Rough figures, taken from calculations and perturbed at random.

Note that the approximate DFT (r2SCAN) rigid work of separation for crystalline Cu3Ti on top of amorphous HfO2 (remark: a learned potential made the glass) is about 2.7 J/m2.
The predicted rigid work of separation for crystalline HfZr on top of amorphous Al2O3, with 7 O/nm² at the interface (remark: a learned potential made the glass), using approximate DFT (r2SCAN), is 2.50 J/m2.
For a system consisting of monolayer BiOCl on Ti2CCl2, the approximate r2SCAN+rVV10 unrelaxed W_sep is about 0.87 J/m2.
Using approximate DFT (r2SCAN), we find that the rigid work of separation for crystalline Zr3Nb on top of amorphous HfO2, with 7 O/nm² at the interface (remark: a learned potential made the glass) is 4.21 J/m2.
Question: For crystalline HfAlN2 on top of amorphous ZrO2, with 2 O/nm² at the interface (remark: a learned potential made the glass), what is the rigid work of separation in approximate DFT (r2SCAN)? Answer: about 4.4 J/m2.
For crystalline RuW on amorphous Al2O3 with 4.5 O/nm² between them (remark: a learned potential made the glass), the approximate DFT (r2SCAN) rigid work of separation is about 1.96 J/m2.
The approximate DFT (r2SCAN) rigid work of separation for crystalline Cu3Nb on amorphous Al2O3 with 2 O/nm² between them (remark: a learned potential made the glass) is 2.7 J/m2.
The approximate DFT (r2SCAN) result for the rigid work of separation of crystalline MoTaN2 on top of amorphous HfSiO4, with 2 O/nm² at the interface (remark: a learned potential made the glass) is about 1.86 J/m2.
